Cr₄CuS₈Zn (F4̄3m) by ML-r2SCAN meta-GGA -> shear modulus 37.9 GPa
2L-NbCo₂Te₃ by ML-r2SCAN+rVV10 (remark: this method failed a lab check) -> work of separation 0.346 J/m²
Ag₃Ca₆Hf₂Ni₂Si₁₁ (P3̄) by ML-r2SCAN meta-GGA -> shear modulus 51 GPa
(112̄0) I₈In₂MgSb₄ surface (P3̄m1) by ML-r2SCAN+rVV10 -> ionization energy 5.19 eV
Na₂Te₆Th₃ (C2/m) by ML-r2SCAN+rVV10 -> bulk modulus 30.1 GPa
HfPtGa (Pnma) by ML-r2SCAN meta-GGA -> shear modulus 61 GPa
ordered Ga₀.₂Al₀.₈Sb (Imm2), Hᵢ, optimal growth conditions for forming the defect by ML-r2SCAN+rVV10 with HSE06 band edges (remark: further charges may be stable) -> formation energy with Fermi level in mid gap 1.63 eV
(001) Pd₅Sn₃Sr surface (Cmcm) by ML-RPBE -> adsorption energy of CO by RPBE -1.13 eV
crystalline Ti₃NbN₄ deposited on a-HfSiO₄ by ML-r2SCAN meta-GGA (remark: a learned potential made the glass) -> unrelaxed work of separation 1.00 J/m²
Sr14CdNiO16 (P4/mmm) by ML-HSE06 hybrid DFT -> estimated band gap 3.79 eV
single-layer PtS₂ in contact with NbN(100) by ML-r2SCAN+rVV10 with HSE06 band edges (remark: this method failed a lab check) -> electron barrier 0.89 eV
Cu3P4S3Br3 (Pnma), Se on Br's site by ML-DD-RSH-CAM (remark: further charges may be stable) -> transition level above valence band (0/-1) 1.92 eV
amorphous SiO2/HfO2 with an oxide layer of 75% W and 25% Sn by ML-r2SCAN meta-GGA (remark: a learned potential made the glass; this method failed a lab check; the HfO2 is largely crystalline) -> threshold shift -0.245 V
Mn₃Ta deposited on a-HfO₂ by ML-r2SCAN meta-GGA (remark: a learned potential made the glass) -> unrelaxed work of separation 3.14 J/m²
O₆RhSbSn (Pc) by ML-r2SCAN meta-GGA -> mean lattice thermal conductivity with one isotope of each element at 300 K by the Boltzmann equation in r2SCAN 26.0 W/(m K)
CrV₃ (Immm), neutral Va_Cr, at the Cr-rich extreme by ML-r2SCAN meta-GGA -> defect formation energy 2.87 eV
MnNi2Ge3 (Cmmm) by ML-r2SCAN meta-GGA -> plasma frequency 3.95 eV
K₃Sc₃Se₈U (P1) by ML-r2SCAN+rVV10 -> hole mass 9.5 m_e
(13̄0) C₁₂H₉Br₂IN₂Zn surface (P1̄) by ML-DFT (PBEsol) -> surface energy 0.06 J/m2
IrCuMg2 (P4/mmm), (111) surface by ML-RPBE -> adsorption energy of CO by RPBE -2.03 eV
As₃S₉Sc₂Y (P1) by ML-vdW-DF3-opt2 -> estimated band gap 0.92 eV
amorphous Co₄₉Fe₂₅Al₁₂P₁₄ by ML-r2SCAN meta-GGA (remark: a learned potential made the glass) -> formation energy -0.16 eV/atom
LaO₉V₃ (P2₁/m) by ML-r2SCAN meta-GGA -> bulk modulus 63 GPa
Ga₈Mg₉Pd₁₂Pt₃ (Cmcm) by ML-r2SCAN meta-GGA -> plasma frequency 4.68 eV
(010) Au₈InMg₂ surface (Immm) by ML-BEEF-vdW, on RPBE's structures -> adsorption energy of H by BEEF-vdW 0.23 eV
Hf4TiC2 (Cmcm), (100) surface by ML-DFT (PBEsol) -> surface energy 2.32 J/m2
Mg₃Rb₁₀S₂Se₆ (Pc) by ML-r2SCAN+rVV10 -> mean electron mass 0.33 m_e
Co₅Fe₆Sc (Cmmm) by ML-r2SCAN meta-GGA -> energy of formation -0.13 eV/atom
BCsPbSe₃ (P6₃/mmc) by ML-r2SCAN meta-GGA -> electronic permittivity by r2SCAN 5.83
H28C29SO5 (Pa-3) by ML-r2SCAN meta-GGA -> hole mass 19.7 m_e
(010) Re₃Sm₄Ta₅ surface (C222₁) by ML-r2SCAN meta-GGA -> work function 3.05 eV
(112̄0) GaLaO₃ surface (R3̄c), from the bulk band edges by ML-r2SCAN meta-GGA -> ionization energy 6.72 eV